compound & symmetry & theory & e⁻ polaron eff. mass [m0] \\
\hline
C$_2$Ge$_3$ & P-4c2, No. 116 & ML-DFT-r2SCAN & 0.290 \\